Surrogate-model predictions

According to estimated r2SCAN+rVV10, a Ti$_3$AlC$_2$(0001) (P6$_3$/mmc)/TiAl$_3$(101) (I4/mmm) stack has a work of separation of 3.56 J/m².
According to estimated r2SCAN+rVV10, an YbIn(111) (Pm-3m)/LiBr(100) (Fm-3m) stack (remark: this method failed a lab check: work of separation) has a work of separation of 0.44 J/m².
At the estimated r2SCAN+rVV10 level, an Os(10-11) (P6$_3$/mmc)/LaBi(100) (Fm-3m) stack shows a work of separation of 2.6 J/m².
According to estimated r2SCAN+rVV10, YVO$_4$(110) (zircon type) covered by AgMg(110) (remark: this method failed a lab check: a work of adhesion's change between two substrates) has a work of separation of 0.84 J/m².
At the estimated r2SCAN+rVV10 level, an YNi$_2$(110) (Fd-3m)/CaZnF$_4$(001) (I4$_1$/a) stack (remark: this method failed a lab check: work of separation) shows a work of separation of 1.88 J/m².
At the estimated r2SCAN+rVV10 level, a WSi$_2$(001) (I4/mmm)/LiI(100) (Fm-3m) stack (remark: this method failed a lab check: work of separation) shows a work of separation of 0.31 J/m².
According to estimated r2SCAN+rVV10, Pmn21 Cu2ZnSiS4(010) on P4/nmm AgLaOS(001) has a work of separation of 0.72 J/m².
At the estimated r2SCAN+rVV10 level, I4/mmm Pt2Si(100) on R-3 CaPtF6(01-12) (remark: this method failed a lab check: work of separation) shows a work of separation of 0.7 J/m².
According to estimated r2SCAN+rVV10, Pm-3m TbZn(100) on I4/mcm W2B(101) has a work of separation of 4.08 J/m².
At the estimated r2SCAN+rVV10 level, a Mg$_2$Si(110) (Fm-3m)/AgInSe$_2$(101) (I-42d) stack shows a work of separation of 1.07 J/m².
According to estimated r2SCAN+rVV10, a NdTe(100) (Fm-3m)/ThN(111) (Fm-3m) stack has a work of separation of 1.68 J/m².
According to estimated r2SCAN+rVV10, a W$_2$C(010) (Pbcn)/BN(110) (F-43m) stack (remark: this method failed a lab check: work of separation) has a work of separation of 2.59 J/m².
At the estimated r2SCAN+rVV10 level, a Zr$_3$Te(110) (I-4)/ZrNi$_3$(10-10) (P6$_3$/mmc) stack shows a work of separation of 4.35 J/m².
According to estimated r2SCAN+rVV10, a VRh$_3$(110) (Pm-3m)/Mo$_2$B(101) (I4/mcm) stack has a work of separation of 6.19 J/m².
At the estimated r2SCAN+rVV10 level, a Hf(10-11) (P6$_3$/mmc)/AlP(110) (F-43m) stack (remark: this method failed a lab check: work of separation) shows a work of separation of 2.62 J/m².
At the estimated r2SCAN+rVV10 level, a Ni$_3$Sn$_4$(001) (C2/m)/Ni$_5$Ge$_3$(100) (C2) stack shows a work of separation of 2.65 J/m².